Estimates, from a fitted model

For each compound: ML-estimated static dielectric constant; ML-estimated volume per atom [Å³]; ML-estimated formation enthalpy [eV/atom]
Bi1 H8 O7 Rb3 10.1 13.2 -1.26
Rb3InI6 6.5 46 -1.28
Ag2 O2 Zn1 11.7 13.8 -0.75
Ga2 S9 Sr3 W1 12.1 24 -1.47
BeGaSiS4(SH) 7.2 18.8 -0.85
O8 Si3 Sn1 6.7 12.4 -2.80
Si0.9P0.1C 10.0 10.6 -0.34
Br12 Cl3 Sc1 Tc3 6.0 30 -0.94
Cu3 P2 Se8 11.1 23 -0.19
La2Pt2O7 14.5 13.2 -2.19
BeGe0.95Sn0.05P2 10.9 17.6 -0.33
As1 Li4 N1 O2 8.0 10.6 -1.53
Hg0.2Mn0.8O (Fm-3m) 18.4 11.9 -1.70
Cl1 I1 Sr1 8.8 32 -2.44
Ba5 Nb2 O15 P2 13.9 15.7 -3.18
Pr1 S6 Ti1 V1 28.5 21 -1.45
In1 Mn2 Nb1 S6 19.5 19.9 -0.98
O4 Sb1 Y1 13.3 12.6 -2.70
Ba5Ta2S15Sb2 24.0 26 -1.45
Fe3 Mn9 O10 Se2 16.3 13.0 -1.67
Gd2 Hf2 O5 S2 20.5 15.9 -3.44
Na3 O7 Si2 Tb1 8.0 13.5 -3.00
Cl7 Cs5 Cu1 5.6 35 -1.93
Ca4 Li1 Lu3 O9 17.7 13.4 -3.44
I1 O10 P3 Sr3 8.0 15.5 -2.99
Li3YV2O8 9.9 12.1 -2.76
Ba3Y0.4Lu1.6O5Cl2 16.2 19.9 -3.39
Cs1 N2 Na1 O6 5.3 15.6 -1.01
HfGe3Se3S2 24.9 23 -0.72
Sc2FeGd2O7 20.3 12.2 -3.45
Mg0.39Cu2.61O4 15.6 10.3 -0.88
O11 Pt1 Si4 Sr1 6.4 13.3 -2.76